Rough figures, taken from calculations and perturbed at random

α-quartz SiO2 [P3221], complex of a N_O substitution and sulfur at an oxygen site; approximate HSE06 (remark: the host may rearrange around N_O–S_O(+3); N_O–S_O(+3) may not be converged; the host may rearrange around N_O–S_O(+2)); transition level above valence band (+3/+2): 0.17 eV
Hf0.5Zr0.5O2 in hafnia's polar orthorhombic form, with Hf and Zr in alternate (001) planes, substitutional titanium on the hafnium sublattice; approximate HSE06; 0/-1 level, VBM-referenced: 4.39 eV
alpha-Al2O3 [R-3c], nitrogen on the oxygen site; approximate HSE06; transition level for 0/-1 relative to the VBM: 3.03 eV
β-Ga2O3 [C2/m], N at a site normally held by O and the Ca-on-Ga substitution on neighbouring sites; approximate HSE06 (remark: Ca_Ga–N_O(+1) has rearranged away from the named sites; the host may rearrange around Ca_Ga–N_O(+1)); transition level above valence band (+3/+1): 1.14 eV
diamond, aluminum replacing a carbon atom next to the carbon vacancy; approximate HSE06; transition level above valence band (0/-1): 1.87 eV
silicon, Pt substituting for Si immediately neighbouring the Bi_Si substitutional defect; approximate HSE06; location of ε(+1/0) above the valence band edge: 0.11 eV
rutile SnO2, substitutional carbon on the oxygen sublattice; approximate HSE06 (remark: C_O(+6) may not be converged; C_O(+4) may not be converged; the host may rearrange around C_O(+4); the host may rearrange around C_O(+6)); (+6/+4) level measured from the valence band maximum: 1.06 eV
monoclinic HfO2, vacancy on the O sublattice and a vacancy on the O sublattice on neighbouring sites; approximate HSE06; transition level above valence band (+2/+1): 3.53 eV